Machine-learning estimates for real and hypothetical materials (not first-principles results).

According to ML-r2SCAN+rVV10, amorphous Hf75Zr13Lu12 oxide (remark: a learned potential made the glass) has a formation energy of -3.7 eV per atom.

At the ML-r2SCAN+rVV10 level, melt-quenched amorphous GeSbPTe (atomic ratio Ge:Sb:P:Te = 25:37:20:18) (remark: a learned potential made the glass) shows a formation energy of 0.1 eV per atom.

At the ML-r2SCAN+rVV10 level, amorphous Fe72B28 oxide (remark: a learned potential made the glass) shows a formation energy of -2.2 eV per atom.

According to ML-r2SCAN+rVV10, amorphous Co48Ge43Zr9 oxide (remark: a learned potential made the glass) has a formation energy of -2.0 eV per atom.

At the ML-r2SCAN+rVV10 level, melt-quenched amorphous Hf–Nb–Zr–Sr–O (16.6 at.% Hf, 6.5 at.% Nb, 5.8 at.% Zr, 5.1 at.% Sr and 66 at.% O) (remark: a learned potential made the glass) shows a formation energy of -3.5 eV per atom.

According to ML-r2SCAN+rVV10, melt-quenched amorphous TaGaTe (atomic ratio Ta:Ga:Te = 47:34:19) (remark: a learned potential made the glass) has a formation energy of -0.1 eV per atom.

According to ML-r2SCAN+rVV10, amorphous Hf94P6 oxide (remark: a learned potential made the glass) has a formation energy of -3.7 eV per atom.

According to ML-r2SCAN+rVV10, melt-quenched amorphous Ta–Hf–Zr–O (25.3 at.% Ta, 1.7 at.% Hf, 2 at.% Zr and 70.9 at.% O) (remark: a learned potential made the glass) has a formation energy of -3.1 eV per atom.

At the ML-r2SCAN+rVV10 level, melt-quenched amorphous B–Si–Bi–O–N (18.6 at.% B, 17.4 at.% Si, 3.6 at.% Bi, 44.7 at.% O and 15.7 at.% N) (remark: a learned potential made the glass) shows a formation energy of -2.2 eV per atom.

According to ML-r2SCAN+rVV10, amorphous Si26B26Ca24Fe24 oxide (remark: a learned potential made the glass) has a formation energy of -2.8 eV per atom.

According to ML-r2SCAN+rVV10, melt-quenched amorphous InSeS (atomic ratio In:Se:S = 21:69:10) (remark: a learned potential made the glass) has a formation energy of -0.2 eV per atom.

At the ML-r2SCAN+rVV10 level, melt-quenched amorphous Zn–Sn–O (28.8 at.% Zn, 14.2 at.% Sn and 57.1 at.% O) (remark: a learned potential made the glass) shows a formation energy of -1.6 eV per atom.

According to ML-r2SCAN+rVV10, melt-quenched amorphous SiSbTeSe (atomic ratio Si:Sb:Te:Se = 11:35:24:30) (remark: a learned potential made the glass) has a formation energy of -0.1 eV per atom.

According to ML-r2SCAN+rVV10, melt-quenched amorphous In–O–N (40.6 at.% In, 56.4 at.% O and 3 at.% N) (remark: a learned potential made the glass) has a formation energy of -1.7 eV per atom.

According to ML-r2SCAN+rVV10, melt-quenched amorphous B–Si–Zr–Ti–O (15.1 at.% B, 13.6 at.% Si, 4.7 at.% Zr, 2.5 at.% Ti and 64.2 at.% O) (remark: a learned potential made the glass) has a formation energy of -2.9 eV per atom.

According to ML-r2SCAN+rVV10, amorphous B73Ti20Co7 oxide (remark: a learned potential made the glass) has a formation energy of -2.6 eV per atom.

According to ML-r2SCAN+rVV10, melt-quenched amorphous SiSbTeS (atomic ratio Si:Sb:Te:S = 28:22:16:34) (remark: a learned potential made the glass) has a formation energy of -0.3 eV per atom.

At the ML-r2SCAN+rVV10 level, melt-quenched amorphous Ta–O–N (30.7 at.% Ta, 54.8 at.% O and 14.6 at.% N) (remark: a learned potential made the glass) shows a formation energy of -2.6 eV per atom.

At the ML-r2SCAN+rVV10 level, melt-quenched amorphous Si–Ba–Ta–Na–O (21.8 at.% Si, 7.5 at.% Ba, 5 at.% Ta, 1.4 at.% Na and 64.3 at.% O) (remark: a learned potential made the glass) shows a formation energy of -3.1 eV per atom.

According to ML-r2SCAN+rVV10, melt-quenched amorphous Al–Y–Hf–O–N (38.6 at.% Al, 3.1 at.% Y, 3.1 at.% Hf, 27.6 at.% O and 27.6 at.% N) (remark: a learned potential made the glass) has a formation energy of -2.3 eV per atom.

At the ML-r2SCAN+rVV10 level, melt-quenched amorphous Si–Ba–Zr–O–N (24.5 at.% Si, 10.5 at.% Ba, 3.9 at.% Zr, 48.9 at.% O and 12.2 at.% N) (remark: a learned potential made the glass) shows a formation energy of -2.8 eV per atom.

According to ML-r2SCAN+rVV10, amorphous Ga4As96 (remark: a learned potential made the glass) has a formation energy of 0.1 eV per atom.

At the ML-r2SCAN+rVV10 level, amorphous Si46B35P14Ge5 oxide (remark: a learned potential made the glass) shows a formation energy of -2.7 eV per atom.

According to ML-r2SCAN+rVV10, amorphous Zn39Se44Te17 (remark: a learned potential made the glass) has a formation energy of -0.5 eV per atom.

At the ML-r2SCAN+rVV10 level, melt-quenched amorphous Al–Zr–Hf–Y–O (21.5 at.% Al, 11.9 at.% Zr, 2.6 at.% Hf, 1.1 at.% Y and 62.9 at.% O) (remark: a learned potential made the glass) shows a formation energy of -3.4 eV per atom.

According to ML-r2SCAN+rVV10, melt-quenched amorphous Al–Si–O–N (28 at.% Al, 15.1 at.% Si, 26.2 at.% O and 30.7 at.% N) (remark: a learned potential made the glass) has a formation energy of -2.1 eV per atom.

At the ML-r2SCAN+rVV10 level, amorphous Ti59Ba25Si16 oxide (remark: a learned potential made the glass) shows a formation energy of -3.3 eV per atom.

According to ML-r2SCAN+rVV10, melt-quenched amorphous SiC:H (25 at.% Si, 40 at.% C and 35 at.% H, density 2.154 g/cm³) (remark: a learned potential made the glass) has a formation energy of 0.1 eV per atom.

At the ML-DFT (r2SCAN) level, a-MoWY (atomic ratio Mo:W:Y = 53:27:20) (remark: a learned potential made the glass) shows a formation energy of 0.4 eV per atom.

According to ML-r2SCAN+rVV10, amorphous Ba55La32Hf13 oxide (remark: a learned potential made the glass) has a formation energy of -3.3 eV per atom.

At the ML-r2SCAN+rVV10 level, melt-quenched amorphous Al–Bi–Te–O (19 at.% Al, 13.6 at.% Bi, 6.2 at.% Te and 61.2 at.% O) (remark: a learned potential made the glass) shows a formation energy of -2.2 eV per atom.

According to ML-r2SCAN+rVV10, amorphous Si75As16Al9 oxide (remark: a learned potential made the glass) has a formation energy of -2.8 eV per atom.